Surrogate-model predictions

Formula & Method & Remark & Interface separation energy [J/m^2] \\
\hline
P4/mmm MnPt(101) on P4/nmm CaHI(001) & ML-estimated r2SCAN+rVV10 & this method failed a lab check: work of separation & 0.35 \\